The (110) surface of Zr4TiCo (P4/mcc) was studied in ML-DFT (PBEsol), where its surface energy equals 1.89 J/m².